Estimated by a model fitted to DFT

Fd-3m TiW(111) [bcc (111)] on F-43m CdTe(111)B; ML-r2SCAN+rVV10 (remark: this method failed a lab check: work of separation); work of separation 2.13 J/m²
Pm-3m TiRe(100) on Pnma PdGe(101); ML-r2SCAN+rVV10; work of separation 3.9 J/m²
I-43d Bi4Si3O12(110) on F-43m BeSe(110); ML-r2SCAN+rVV10; work of separation 0.84 J/m²
orthorhombic strontium hafnate (010)/rhombohedral barium titanate (11-20); ML-r2SCAN+rVV10; work of separation 1.47 J/m²
trigonal silver subfluoride (10-10)/cubic zinc selenide (110); ML-r2SCAN+rVV10 (remark: this method failed a lab check: work of separation); work of separation 1.15 J/m²
titanium dioxide (101) [I41/amd]/orthorhombic distrontium silicide (100); ML-r2SCAN+rVV10; work of separation 1.43 J/m²
rhombohedral Zr3O (11-23)/hexagonal Pm (0001); ML-r2SCAN+rVV10; work of separation 2.67 J/m²
cubic LaCd (111)/trigonal SrZn2P2 (0001); ML-r2SCAN+rVV10 (remark: this method failed a lab check: work of separation); work of separation 1.7 J/m²
fcc nickel (100)/hexagonal lead iodide (0001); ML-r2SCAN+rVV10 (remark: this method failed a lab check: work of separation); work of separation 0.99 J/m²
interface between ruthenium (0001) and tungsten monoboride (112); ML-r2SCAN+rVV10 (remark: this method has passed no lab check, and failed one on pairs that react); work of separation 4.77 J/m²
cubic niobium-tin (111)/trigonal BaMg2Sb2 (0001); ML-r2SCAN+rVV10 (remark: this method failed a lab check: work of separation); work of separation 1.79 J/m²
cubic sodium fluoride (100)/rhombohedral cadmium chloride (0001); ML-r2SCAN+rVV10; work of separation 0.21 J/m²
P4/mmm MnAl(001) on Fm-3m LaS(100); ML-r2SCAN+rVV10; work of separation 1.76 J/m²
hexagonal dysprosium (10-11)/bcc molybdenum (110); ML-r2SCAN+rVV10; work of separation 3.44 J/m²
P6422 TaSi2(10-11) on Fm-3m PtSn2(111); ML-r2SCAN+rVV10; work of separation 1.82 J/m²
interface between lead (001) and Sr-terminated strontium hafnate (101); ML-r2SCAN+rVV10 (remark: this method failed a lab check: a work of adhesion's change between two substrates); work of separation 0.66 J/m²